Approximate values from a learned model for known or invented materials

compound; space group; theory; result
SrAu2Fe5; Immm; ML-r²SCAN; second-order elastic constant C11 149 GPa
trigonal BaYbNi2P2; P-3m1; ML-r²SCAN; R at the reflectance dip 29 %
monoclinic Ti5IrSi12O36; C2; ML-r²SCANh; maximum local moment m_max 0.5 μ_B
tetragonal CaIn2Ga2; I4/mmm; ML-r²SCAN; DOS(EF) 0.25 per eV per atom